Machine-learning estimates, not calculations

compound; space group; system; method; remark; result
3C-SiC; -; S-Te pair (S_C–Te_C); estimated HSE06; shallow levels aren't counted; (+3/+2) defect level below the bottom of the conduction band 0.35 eV
zinc blende BN; -; Lu-Na pair (Lu_B–Na_i); ML-predicted HSE06; -; binding energy Eb (energy cost of separating the pair) for Lu_B^{0} + Na_i^{0} + e⁻ → (Lu_B-Na_i)^{-1} 1.15 eV
MgO; -; La-Ti pair (La_Mg–Ti_Mg); ML-estimated HSE06; -; binding energy Eb (energy cost of separating the pair) for La_Mg^{+1} + Ti_Mg^{0} + e⁻ → (La_Mg-Ti_Mg)^{0} 0.46 eV
ordered zinc blende Si0.5Ge0.5; F-43m; Cr interstitial migration, neutral charge state; ML-HSE06; -; migration barrier 0.8 eV
wurtzite ZnO; P63mc; vacancy of Zn next to interstitial Ni; ML-estimated HSE06; -; binding energy Eb (energy cost of separating the pair) for V_Zn^{-1} + Ni_i^{+2} → (V_Zn-Ni_i)^{+1} 3.05 eV
corundum Al2O3; R-3c; C interstitial migration, 2+ charge state; ML-HSE06; -; migration barrier 3.17 eV
hexagonal La2O3; -; Se-Te pair (Se_O–Te_O); ML-estimated HSE06; shallow levels aren't counted; (+8/+6) defect level above the top of the valence band 0.5 eV
baddeleyite (ZrO2); -; K-Si pair (K_Zr–Si_Zr); estimated HSE06; shallow levels aren't counted; (+1/-1) defect level below the bottom of the conduction band 4.13 eV
m-HfO2; -; Cd-Y pair (Cd_Hf–Y_Hf); surrogate HSE06; -; binding energy Eb (energy cost of separating the pair) for neutral defects 0.84 eV
monoclinic Ga2O3; -; Mo-Na pair (Mo_Ga–Na_i); surrogate HSE06; shallow levels aren't counted; (+2/+1) defect level above the top of the valence band 2.72 eV
InGaZnO4; P2/m; Ta-W pair (Ta_Zn–W_Ga), ordered alloy; estimated HSE06; -; binding energy Eb (energy cost of separating the pair) for neutral defects -0.14 eV
CuAu-type In0.5Ga0.5As; -; Al-K pair (Al_Ga–K_i), ordered alloy; estimated HSE06; -; binding energy Eb (energy cost of separating the pair) for Al_Ga^{0} + K_i^{+1} → (Al_Ga-K_i)^{+1} 0 eV